| Compound | Method | Remark | Barrier height for holes going from In0.625Ga0.375As to In0.375Al0.375Ga0.25As [eV] |
|---|---|---|---|
| Ga0.375In0.625As/In0.375Al0.375Ga0.25As, strained to GaAs (001) | ML-HSE06+SOC | this method failed a lab check | 0.3 |